Rough figures, taken from calculations and perturbed at random.

If approximate hybrid DFT (HSE06) is used for migration of the gallium interstitial in titanium(IV) oxide (TiO₂) (I4₁/amd, anatase, q=+3), the resulting barrier to long-range migration in three dimensions is 0.8 eV.
Question: For V_Si-mediated Sn_Si diffusion in carborundum (SiC) (P6₃mc, 4H, q=0, unpaired electrons: 2), what is the migration energy in the (0 0 1) plane in approximate hybrid DFT (HSE06)? Answer: about 6.63 eV.
For the barrier to long-range migration in three dimensions of migration of the silver interstitial in titanium(IV) oxide (TiO₂) (I4₁/amd, anatase, q=+1), approximate hybrid DFT (HSE06) yields 0.8 eV.
The predicted barrier to long-range migration in three dimensions for migration of the gold interstitial in yttrium(III) fluoride (YF₃) (Pnma, orthorhombic, q=-1), using approximate hybrid DFT (HSE06), is about 0.66 eV.
For V_B-mediated Be_B diffusion in boron nitride (BN) (F4̄3m, zinc-blende, q=-4) (remark: The guest and the vacancy have formal charges of one sign, so they may repel, and be kept together only by the definition), the barrier to long-range migration in three dimensions at the approximate hybrid DFT (HSE06) level of theory is about 3.1 eV.
Turning to migration of the nitrogen interstitial in tungsten(IV) selenide (WSe₂) (P6₃/mmc, bulk 2H, q=0, unpaired electrons: 1), the approximate hybrid DFT (HSE06) migration energy in the (0 0 1) plane amounts to 2.29 eV.
Note that the approximate hybrid DFT (HSE06) barrier to long-range migration in three dimensions for N migration by the vacancy mechanism in InP (F-43m, zinc-blende, on P's site, paired with a vacancy of P, charge +1) is 2.96 eV.
Within the approximate DFT (r2SCAN) approximation, the migration energy in the (0 0 1) plane for migration of the beryllium interstitial in moly disulfide (MoS₂) (P6₃/mmc, bulk 2H, q=+2) takes the value about 0.86 eV.
We consider migration of the oxygen interstitial in titanium(IV) carbide (TiC) (Fm3̄m, rock-salt), for which the approximate DFT (r2SCAN) barrier to long-range migration in three dimensions is about 4.81 eV.
The barrier to long-range migration in three dimensions obtained with approximate DFT (r2SCAN) for Ni migration by the interstitial mechanism in Si (Fd-3m, diamond-cubic, charge 0) is about 0.14 eV.
The table lists the approximate DFT (r2SCAN) barrier to long-range migration in three dimensions for migration of the aluminum interstitial in red copper oxide (Cu₂O) (Pn3̄m, cuprite, q=+1) (remark: The r2SCAN search in the smaller supercell gave a path whose top lies 0.6 eV above this path's highest saddle in that same cell; r2SCAN's barrier changed by +0.35 eV from the smaller supercell to the larger, so it may not be converged in the cell's size; In r2SCAN a form with the displaced host atom further from the guest, or the host further rearranged, lies up to 0.2 eV below the lowest compact form) as about 0.38 eV.
[approximate DFT (r2SCAN)] The barrier to long-range migration in three dimensions for Ge migration by the interstitial mechanism in ZnS (F-43m, zinc-blende, charge 0) is about 0.32 eV.
